Neural-network predictions (not first-principles results)

Formula & Symmetry & Theory & Remark & Result \\
\hline
Hf$_{0.62}$Bi$_{0.35}$Al$_{0.03}$O$_{0.724}$N$_{0.724}$ glass & - & ML-r²SCAN+rVV10 & a learned potential made the glass & Young's modulus 110 GPa \\
GaP/InAsP (56.25% P) heterojunction (substrate: GaAs$_{0.3125}$P$_{0.6875}$(001)) & - & ML-HSE06 + SOC & this method failed a lab check & hole barrier from the first layer into the second -0.60 eV \\
Na$_{6}$TiCoGe$_{8}$ & I4/mmm, tetragonal & ML-GW (G0W0@r²SCAN) & - & predicted band gap 0.65 eV \\
In$_{0.375}$Al$_{0.0625}$Ga$_{0.5625}$As$_{0.125}$Sb$_{0.875}$/SiGe (6.25% Ge) heterojunction (substrate: Ge(001)) & - & ML-HSE06 + SOC & this method failed a lab check & hole barrier from the first layer into the second 1.08 eV \\
film of crystalline Ag$_{3}$Cu on HfO$_{2}$ & - & ML-DFT-r2SCAN & a learned potential made the glass; this method failed a lab check & effective work function 4.27 eV \\
BaCa2Zn4 & Immm & ML-DFT-r2SCAN & - & formation energy -0.22 eV per atom \\
BaRuAl3 & Pm-3m & ML-DFT-r2SCAN & - & bulk modulus 81 GPa \\
(001) TmTa$_{2}$Ru$_{3}$ surface & P4/mmm, tetragonal & ML-DFT-r2SCAN & - & surface energy 1.96 J/m² \\
CuZn(110)/InTaO$_{4}$($\bar{1}$11) & - & ML-r²SCAN+rVV10 & this method failed a lab check & work of separation 1.05 J/m² \\
(010) UPtCu surface & Cmcm, orthorhombic & ML-DFT-r2SCAN & - & surface energy 1.52 J/m² \\
Sr(001)/WO$_{3}$(010) & - & ML-r²SCAN+rVV10 & this method failed a lab check & work of separation 2.84 J/m² \\
Remeika phase La$_{3}$Ir$_{4}$Sn$_{13}$ & - & ML-DFT-r2SCAN & - & formation energy -0.54 eV per atom \\